Values estimated by a neural network for known or invented materials (not calculations).

Formula, Space group, Theory, Density ρ [g/cm^3]
Y3HfGa3, C2/m, ML-DFT-r2SCAN, 6.60
YEr7Al16Pt8, Fmmm, ML-DFT-r2SCAN, 9.1
P14H42ZnN4O16, C2, ML-r²SCAN+rVV10, 1.71
Al2PuBr6, C2/m, ML-r²SCAN+rVV10, 4.38
La34Bi16C8N, R3m, ML-r²SCAN+rVV10, 7.68
Nb3CuHg3Au3Se10, I-4m2, ML-r²SCAN+D4, 7.92
Ta2Al3In3Pt32, P4/mmm, ML-DFT-r2SCAN, 19.1
Ba15Si12Sn8P30, P21/m, ML-DFT-r2SCAN, 4.14
Y3Ti4In4N3, I4/mmm, ML-DFT-r2SCAN, 6.24
selenium monosulfide (SeS), P3221, ML-HSE06+D3, 3.61
Ge7La3N12, P63/mcm, ML-DFT-r2SCAN, 5.93
CsK3Lu4O8, R-3m, ML-DFT-r2SCAN, 7.04